Approximate values: calculated results with some random noise added.

Property: electron barrier; system: P21/m Pt6Si5(001) on I41/amd LuVO4(100) (remark: this method failed a lab check: a barrier's change between two metals on one substrate); approximate r2SCAN+rVV10 with HSE06 band edges value: about 0.76 eV.
Based on approximate r2SCAN with HSE06 band edges, the electron barrier for Pd on Cd2SeTe(110) (remark: this method failed a lab check: a barrier's change between two contacts on one III–V crystal; this method failed a lab check: a barrier's change between two nitrides or other such compounds on Si or Ge) is estimated at -0.07 eV.
In the case of LaSb(100) (Fm-3m) on a GeF2(011) (P212121) substrate (remark: this method failed a lab check: a barrier's change between two metals on one substrate), the electron barrier from approximate r2SCAN+rVV10 with HSE06 band edges is 2.18 eV.
For reference, the approximate r2SCAN with HSE06 band edges electron barrier for V2AlC on BeTe(001) (remark: this method failed its lab check) is 2.03 eV.
We report the approximate r2SCAN with HSE06 band edges electron barrier for a VIr contact to ZnO(10-10) (remark: this method failed its lab check) as about -0.22 eV.
At the approximate r2SCAN with HSE06 band edges level, the electron barrier for a TaRh3 contact to Si(110) (remark: this method failed its lab check) is about 0.73 eV.
